Surrogate-model predictions

Within surrogate DFT-r2SCAN, vanadium diffusing interstitially in fluorite-type calcium fluoride (3+ charge state) is found to have a migration barrier of 2.07 eV. Within ML-DFT-r2SCAN, He diffusing interstitially in zinc-blende ZnTe (neutral charge state) is found to have a migration barrier of 0.61 eV. The Cl_{i}–Al_{Zn} complex in wurtzite zinc(II) oxide (P63mc) was studied in estimated DFT-HSE06, where its binding energy ((Al_{Zn}–Cl_{i})²⁺ from Al_{Zn}⁺ + Cl_{i}⁺, energy released on pairing) equals -0.62 eV. Within surrogate DFT-HSE06, the Zr_{Ga}–Ni_{Ga} complex in gallium antimonide-I is found to have a binding energy (neutral pair from neutral constituents, energy released on pairing) of 0.96 eV. Within ML-estimated DFT-HSE06, the Vac_{Hf}–Ba_{Hf} complex in polar orthorhombic hafnia (Pca21) (remark: shallow levels aren't counted) is found to have a transition level (2-/0) above E_v of 1.69 eV. Within ML-predicted DFT-HSE06, the N_{Si}–Ga_{Si} complex in 4H-silicon carbide is found to have a binding energy ((Ga_{Si}–N_{Si})⁻ from Ga_{Si}⁻ + N_{Si}⁰, energy released on pairing) of 0.22 eV. Within ML-estimated DFT-HSE06, Fe on Ce's site next to Sb on Ce's site in ceria (CeO2) (remark: shallow levels aren't counted) is found to have a donor level (0/+) above E_v of 1.55 eV. The Nb_{Zr}–Ag_{Zr} complex in m-zirconium dioxide was studied in estimated DFT-HSE06, where its binding energy (Fermi level at the conduction band minimum, energy released on pairing) equals -0.42 eV.